Estimated by a model fitted to DFT

Within surrogate hybrid DFT (HSE06), an aluminum–oxygen defect pair (Al_Si–O_i) in β-Si3N4 in P6_3/m, no. 176 (remark: shallow levels aren't counted) is found to have a transition level ε(0/-) measured from the VBM of 0.95 eV. Hf migration by the interstitial mechanism in WS2 in P63/mmc (bulk 2H, charge 0) was studied in ML-estimated DFT (r2SCAN), where its migration barrier equals 1.55 eV. Within ML-estimated hybrid DFT (HSE06), a fluorine–scandium defect pair (F_O–Sc_Ge) in rutile GeO2 in P4_2/mnm, no. 136 is found to have a pairing energy (positive = bound) for Fermi energy at the conduction band edge of 0.83 eV. Within ML-hybrid DFT (HSE06), an arsenic–tungsten defect pair (As_O–W_Hf) in monoclinic HfO2 in P2_1/c, no. 14 (remark: shallow levels aren't counted) is found to have a transition level ε(+/0) measured from the VBM of 3.34 eV. The copper–vacancy pair moving on the gallium sublattice in GaN in P6_3mc, no. 186 (wurtzite, charge state -5) was studied in surrogate DFT (r2SCAN), where its migration barrier equals 1.98 eV. Within ML-hybrid DFT (HSE06), Fe migration by the interstitial mechanism in SiO2 in P3221 (α-quartz, charge 0) is found to have a migration barrier of 0.34 eV. Within estimated hybrid DFT (HSE06), N on O's site next to Re on Al's site in θ-Al2O3 in C2/m is found to have a pairing energy (positive = bound) for (N_O–Re_Al)^{2-} formed from N_O^{-} + Re_Al^{-} of -0.46 eV. Ru_i diffusion in TiO2 in I4_1/amd, no. 141 (anatase, charge state +3) was studied in ML-predicted DFT (r2SCAN), where its migration barrier equals 1.39 eV. Within ML-predicted hybrid DFT (HSE06), a titanium–cobalt defect pair (Ti_Si–Co_i) in 4H-SiC is found to have a pairing energy (positive = bound) for (Ti_Si–Co_i)^{-} formed from Ti_Si^{-} + Co_i^{0} of 1.07 eV. A vacancy–manganese defect pair (V_O–Mn_i) in bixbyite In2O3 was studied in ML-predicted hybrid DFT (HSE06), where its pairing energy (positive = bound) for (V_O–Mn_i)^{0} formed from V_O^{+} + Mn_i^{0} + e⁻ equals 0.89 eV. Within surrogate hybrid DFT (HSE06), interstitial Co next to interstitial Co in diamond cubic Si in Fd-3m is found to have a pairing energy (positive = bound) for (Co_i–Co_i)^{+} formed from Co_i^{0} + Co_i^{+} of 0.2 eV. La migration by the vacancy mechanism in Sc2O3 in Ia-3 (bixbyite, on Sc's site, paired with a vacancy of Sc, charge -3) was studied in estimated DFT (r2SCAN), where its migration barrier equals 2.8 eV. Within ML-predicted hybrid DFT (HSE06), an yttrium–nitrogen defect pair (Y_Zr–N_i) in monoclinic ZrO2 is found to have a pairing energy (positive = bound) for neutral pair from neutral constituents of 2.53 eV. Within surrogate hybrid DFT (HSE06), a fluorine–sulfur defect pair (F_O–S_N) in sinoite (Si2N2O) (remark: shallow levels aren't counted) is found to have a transition level ε(0/2-) measured down from the CBM of 0.98 eV. Within estimated hybrid DFT (HSE06), a vacancy–lithium defect pair (V_O–Li_i) in wurtzite ZnO in P6_3mc, no. 186 is found to have a pairing energy (positive = bound) for (V_O–Li_i)^{3+} formed from V_O^{2+} + Li_i^{+} of -0.88 eV. A rhenium–silicon defect pair (Re_B–Si_B) in hexagonal BN was studied in ML-predicted hybrid DFT (HSE06) (remark: shallow levels aren't counted), where its transition level ε(3+/2+) measured from the VBM equals 0.92 eV. Ag on Be's site next to N on O's site in wurtzite BeO in P63mc was studied in estimated hybrid DFT (HSE06), where its pairing energy (positive = bound) for (Ag_Be–N_O)^{0} formed from Ag_Be^{0} + N_O^{0} equals 1.31 eV. Within estimated hybrid DFT (HSE06), Y_i diffusion in MoS2 in P6_3/mmc, no. 194 (bulk 2H, charge state +3) is found to have a migration barrier of 1.42 eV. Within ML-predicted hybrid DFT (HSE06), a calcium–zirconium defect pair (Ca_Al–Zr_Al) in cubic AlAs is found to have a pairing energy (positive = bound) for (Ca_Al–Zr_Al)^{0} formed from Ca_Al^{-} + Zr_Al^{+} of 0.42 eV. Within surrogate DFT (r2SCAN), the ruthenium–vacancy pair moving on the nitrogen sublattice in TiN in Fm-3m, no. 225 (rock-salt) is found to have a migration barrier of 3.9 eV. A nitrogen–oxygen defect pair (N_C–O_C) in cubic diamond (C) was studied in surrogate hybrid DFT (HSE06), where its pairing energy (positive = bound) for (N_C–O_C)^{0} formed from N_C^{0} + O_C^{0} equals 3.74 eV. A nitrogen–antimony defect pair (N_O–Sb_Y) in cubic Y2O3 was studied in ML-predicted hybrid DFT (HSE06) (remark: shallow levels aren't counted), where its transition level ε(-/3-) measured from the VBM equals 5.13 eV. Within surrogate hybrid DFT (HSE06), a vacancy–carbon defect pair (V_O–C_i) in ZrSiO4 in I4_1/amd, no. 141 (remark: shallow levels aren't counted) is found to have a transition level ε(4+/2+) measured from the VBM of 2.29 eV. Within ML-predicted hybrid DFT (HSE06), Cl on As's site next to Te on As's site in zinc-blende GaAs in F-43m is found to have a pairing energy (positive = bound) for (Cl_As–Te_As)^{+} formed from Cl_As^{0} + Te_As^{+} of 0.3 eV.